# Machine-learning estimates for materials that may not exist (not first-principles results)

InP/AlAs heterojunction grown on InP(110) by ML-HSE06+SOC (remark: this method failed a lab check) → valence band offset ΔEv (positive if lower in the second layer) -0.06 eV
Th3NbC4 (Pm-3m, no. 221), Th_C + C_Th antisite pair, charge: 0 by ML-DFT-r2SCAN → energy cost of swapping two nearby atoms 7.09 eV
fcc Rh, Sn in dilute solid solution by ML-DFT-r2SCAN → solution energy relative to the elemental solute -0.70 eV
Ca5Pd2Ag (I4/mcm) by ML-DFT-r2SCAN → E_form -0.48 eV/atom
non-crystalline Te41As35Ge24 by ML-r2SCAN+rVV10 (remark: a learned potential made the glass) → modulus of elasticity 24.2 GPa
TaRhNi (Ama2, no. 40) by ML-DFT-r2SCAN → bulk modulus B0 247 GPa
BeGaAlO4 (R-3) by ML-DFT-r2SCAN → total (electronic + ionic) dielectric constant 6.8
MoFe2Ga2 (P4/mbm), (210) surface by ML-DFT-r2SCAN → work function 4.50 eV
TiAl(101) on a LiYF4(112) substrate by ML-r2SCAN+rVV10 with HSE06 band edges → ΦBn 3.41 eV
Cs2Ba3Mo3Re2O20 (I41/a) by ML-r2SCAN, quasi-harmonic to first order → r²SCAN orientation-averaged coefficient of linear thermal expansion at 300 K 16.6 10⁻⁶/K
YVIn5 (Cmcm, no. 63) by ML-DFT-r2SCAN → modulus of rigidity 36.6 GPa
Mg3TiGaB6 (P-6m2, no. 187) by ML-DFT-PBEsol → electrical resistivity at 300 K 10.7 uOhm cm